Machine-learning estimates.

ML-DFT (r2SCAN) predicts that Na6ScF12 (R-3) has an incompressibility of 39.8 GPa.
ML-DFT (r2SCAN) gives Eu2B5O9Br (P6_1) an incompressibility of 96 GPa.
ML-r2SCAN+U predicts that MgMn2(PO4)2 (C2/c) has an incompressibility of 102 GPa.
ML-DFT (r2SCAN) gives K3Fe2Ru(SeO3)6 (P-31m) an incompressibility of 41.2 GPa.
ML-DFT (r2SCAN) gives BaLa3Ag4 (P4/mmm) an incompressibility of 44.2 GPa.
ML-DFT (r2SCAN) gives La4CoGeSBr6 (P4/mmm) an incompressibility of 33.6 GPa.
ML-DFT (r2SCAN) predicts that Sr3VO5 (P4/nmm) has an incompressibility of 100 GPa.
ML-DFT (r2SCAN) predicts that Ta7C (R-3) has an incompressibility of 221 GPa.
ML-DFT (r2SCAN) predicts that Ta5Pd4Zn (P4/mmm) has an incompressibility of 209 GPa.
ML-DFT (r2SCAN) gives Co3Al2B2 (Cmmm) an incompressibility of 209 GPa.
ML-DFT (r2SCAN) predicts that DyCu3Ga2 (P6/mmm) has an incompressibility of 115 GPa.
ML-r2SCAN+U gives CdNiGe2O4 (F-43m) an incompressibility of 94 GPa.
ML-DFT (r2SCAN) predicts that LiPbPO4 (Pna2_1) has an incompressibility of 50.9 GPa.
ML-DFT (r2SCAN) gives Zn3BeSi2O8 (R3) an incompressibility of 139 GPa.
ML-r2SCAN+rVV10 predicts that Cs2Ag2SiTe4 (Ibam) has an incompressibility of 20.7 GPa.
ML-DFT (r2SCAN) predicts that Mg2Ru2H (P4/mmm) has an incompressibility of 123 GPa.
ML-DFT (PBEsol) predicts that BaLa2Zn6 (P6/mmm) has an incompressibility of 50.4 GPa.
ML-DFT (r2SCAN) gives Sr2ZnO2(SeO4) (Pc) an incompressibility of 82 GPa.
ML-r2SCAN+rVV10 predicts that SrSc2GeTe5 (Cc) has an incompressibility of 35.1 GPa.
ML-r2SCAN+rVV10 predicts that BaCaTe2 (C2/m) has an incompressibility of 35.6 GPa.
ML-DFT (r2SCAN) gives TiNi7 (P4/mmm) an incompressibility of 211 GPa.
ML-DFT (r2SCAN) predicts that CaSnC (P4_2/mmc) has an incompressibility of 60 GPa.
ML-DFT (r2SCAN) gives Zr3BiO (Cmcm) an incompressibility of 129 GPa.
ML-DFT (r2SCAN) predicts that Cu2PdSi (I-4m2) has an incompressibility of 175 GPa.
ML-DFT (r2SCAN) predicts that Ta5Ti5Sn2C4 (R-3m) has an incompressibility of 186 GPa.
ML-DFT (PBEsol) predicts that BrGa50 (I4/m) has an incompressibility of 61 GPa.
ML-r2SCAN+rVV10 gives In9SbTe12SeS5 (P2_1/c) an incompressibility of 20.1 GPa.
ML-DFT (PBEsol) predicts that ZrTaS2 (R-3m) has an incompressibility of 160 GPa.
ML-DFT (r2SCAN) predicts that NiGeAs (Pmn21) has an incompressibility of 122 GPa.
ML-DFT (r2SCAN) predicts that LiSc3As2TeS (P2_1/m) has an incompressibility of 65 GPa.
ML-DFT (r2SCAN) predicts that KTa3N4 (I-42m) has an incompressibility of 172 GPa.
ML-r2SCAN+rVV10 predicts that Ba2Zn2Sn2O (P6_3/mmc) has an incompressibility of 51.0 GPa.